Learned estimates of DFT results for known or invented materials (not simulated directly):

* Pd3ZrB in No. 74: ML-DFT (r2SCAN) −Re(ε)/Im(ε) at a wavelength of 633 nm 0.01
* RbIO3 (rubidium iodate) in No. 160: ML-r2SCAN shifted to the HSE06 gap direct absorption onset at α = 1 μm⁻¹ 4.00 eV
* CdCoS2O8 in No. 148: ML-r2SCAN+U shifted to the HSE06 gap ordinary refractive index at 589 nm 1.75
* hexagonal CdS (0001)A covered by triclinic CaGe2O5 (10-1): ML-r2SCAN+rVV10 with HSE06 band edges Ec(CaGe2O5) - Ec(CdS) 1.04 eV